Task: estimate the ML-r²SCAN result for G-phase Zr6Co7Al16.
Answer: N(EF) 0.557 per eV per atom

Q: What does ML-r²SCAN+rVV10 give for Na3Ag5I8 (R-3m)?
A: The ΔE to next CB is 0.77 eV.

Task: estimate the ML-r²SCANh result for HfTe7S8O32 (P1).
Answer: predicted SOC-corrected band gap 3.98 eV

Q: What does ML-r²SCAN give for NaLi2Sb (Fm-3m) (at 300 K)?
A: The median MFP of heat-carrying phonons is 15.3 nm.